Estimated by a model fitted to DFT

w-aluminum nitride, Se$_{N}$–Zn$_{Al}$ by ML-DFT-HSE06 => E$_{bind}$ for Se$_{N}^{•}$ + Zn$_{Al}$′ ⇌ (Se$_{N}$-Zn$_{Al}$)$^{×}$ (> 0 is attractive) 1.06 eV
ferroelectric orthorhombic hafnia, C$_{i}$–H$_{i}$ by ML-estimated DFT-HSE06 => E$_{bind}$ for C$_{i}$′′ + H$_{i}$′ ⇌ (C$_{i}$-H$_{i}$)′′′ (> 0 is attractive) 0.4 eV
alpha-quartz silicon dioxide (P3$_2$21), Sn$_{Si}$–Be$_{i}$ by estimated DFT-HSE06 => E$_{bind}$ for neutral pair from neutral constituents (> 0 is attractive) 2.16 eV
2H-tungsten disulphide, B$_{W}$–B$_{W}$ by estimated DFT-HSE06 => E$_{bind}$ for B$_{W}$′ + B$_{W}^{×}$ ⇌ (B$_{W}$-B$_{W}$)′ (> 0 is attractive) 0.53 eV